Learned estimates of DFT results for possibly hypothetical materials (not simulated directly).

With ML-DFT-HSE06, we obtain for interstitial H in Sr6Mg2Si3O14 (I4/mmm) (remark: further charges may be stable) a transition level above valence band (+1/0) of 3.9 eV.